Learned estimates of DFT results for materials that may not exist (not calculations)

* InAlP2S8 in No. 16: ML-r²SCAN+rVV10 hole eff. mass 2.32 m0